Estimated by a model fitted to DFT

surrogate HSE06 gives a complex of Ca substituting for In and a Li_i interstitial in bixbyite In2O3 an equilibrium binding energy at the host's own trapped hole's level of 0.03 eV.
estimated HSE06 predicts that a nitrogen vacancy beside sulfur at a nitrogen site in wurtzite GaN has a binding energy at E_F = the conduction band's bottom of 1.03 eV.